a Ta₂N(101̄0) [P3̄1m]/SrCaGe(001) [Pnma] junction was studied in ML-r²SCAN+rVV10 (remark: this method failed a lab check), where its interface separation energy equals 2.11 J/m2.